| Crystal | Symmetry | Functional | Result |
|---|---|---|---|
| LaNiSiN | P-4m2 | ML-r2SCAN meta-GGA | formation enthalpy -1.14 eV per atom |
| Na$_{2}$LiIn$_{3}$C$_{6}$N$_{12}$ | P$\bar{1}$, #2 | ML-r2SCAN meta-GGA | modulus of rigidity 24.3 GPa |